Formula & Space group & Functional & Formation energy [eV/atom] \\
\hline
Ca$_{4}$CoCu$_{3}$ & P4/mmm & ML-r2SCAN & 0.05 \\
Na$_{2}$RuRhF$_{9}$ & Pbcn & ML-PBEsol & -2.09 \\
Fe$_{4}$CoAl$_{4}$Rh & P4/m & ML-r2SCAN & -0.38 \\
Sn$_{39}$P$_{2}$Se$_{40}$S$_{39}$ & P1 & ML-vdW-DF3-opt2 & -0.34 \\